Surrogate-model predictions

compound & theory & remark & work of separation [J/m²] \\
\hline
cubic MgSe(100) covered by cubic LaAlO$_{3}$(100) & ML-estimated r2SCAN+rVV10 & - & 1.12 \\
tetragonal SnO$_{2}$(101) covered by α-Pa(110) & ML-estimated r2SCAN+rVV10 & this method failed a lab check: work of separation & 6.49 \\
cubic NiMnSb(111) covered by hexagonal Nb$_{2}$AlC(0001) & ML-estimated r2SCAN+rVV10 & - & 3.72 \\
β-W(100) covered by hexagonal Ho(10$\bar{1}$0) & ML-estimated r2SCAN+rVV10 & - & 3.9 \\
Pm-3m MgAu(110) on Pm-3m TmAu(110) & ML-estimated r2SCAN+rVV10 & - & 2 \\
Fm-3m Co(100) on R-3m CsICl2(11-20) & ML-estimated r2SCAN+rVV10 & this method failed a lab check: work of separation & 1.76 \\
tetragonal ZrAl$_{3}$(001) covered by hexagonal YB$_{2}$(11$\bar{2}$0) & ML-estimated r2SCAN+rVV10 & - & 2.6 \\
cubic BaF$_{2}$(111) covered by orthorhombic Zr$_{2}$Se(010) & ML-estimated r2SCAN+rVV10 & this method failed a lab check: work of separation & 0.88 \\